- As$_6$Sn$_2$Sr [P4/mmm]: ML-r²SCAN ε′(633 nm) 4.5
- Si$_3$Sn$_2$ [Immm]: ML-r²SCAN ε′(633 nm) 9.2
- In$_3$Pt$_2$ [R-3m]: ML-r²SCAN ε′(633 nm) -3.9
- Cu3Zn4 [Immm]: ML-r²SCAN ε′(633 nm) -12.7